# ML estimates for possibly hypothetical materials (not first-principles results)

Q: What does ML-r²SCAN with HSE06 band edges give for a native O interstitial (O_{i}) in Nd3Sm2H5O10 (No. 166) (in the growth limit that most favours this defect) (remark: further charges may be stable)?
A: The formation energy with the Fermi level at midgap is 0.36 eV.